Estimated by a model fitted to DFT

Crystal; System; Theory; Remark; (+5/+3) level relative to the valence band maximum [eV]
baddeleyite-type HfO2; complex formed by an As substitutional on O and a Cd substitutional on Hf; ML-predicted HSE06; shallow levels aren't counted; 0.97